At the ML-r²SCAN with HSE06's shift level, amorphous lanthanum aluminum oxynitride (La0.5Al0.5O0.913N0.391) (remark: a learned potential made the glass; this method failed a lab check) shows an estimated Tauc gap energy ET of 3.72 eV.